Estimated by a model fitted to DFT

crystal & method & remark & work of separation [J/m²] \\
\hline
P6/mmm NbAu2(10-10) on R-3 La4Ti3O12(01-12) & estimated r2SCAN+rVV10 & this method failed a lab check: work of separation & 2.19 \\
film of Ca2Ga2O5(110) (Ima2) on KF(100) (Fm-3m) & estimated r2SCAN+rVV10 & - & 0.53 \\
Fm-3m Al(110) on Fd-3m LiZn(110) & estimated r2SCAN+rVV10 & - & 1.66 \\
film of NiAl(110) (Pm-3m) on YH2(110) (Fm-3m) & estimated r2SCAN+rVV10 & - & 1.87 \\
film of MoSi2(001) (I4/mmm) on ScSe(100) (Fm-3m) & estimated r2SCAN+rVV10 & - & 1.86 \\
δ-MoN-structured MoN(10−11) covered by Be(0001) & estimated r2SCAN+rVV10 & this method has passed no lab check, and failed one on pairs that react & 3.39 \\
R-3c InBO3(10-11) on R-3 ZnPtF6(01-12) & estimated r2SCAN+rVV10 & - & 0.52 \\
Pm-3m NiAl(110) on I-42d CuGaS2(101) & estimated r2SCAN+rVV10 & this method failed a lab check: work of separation & 1.27 \\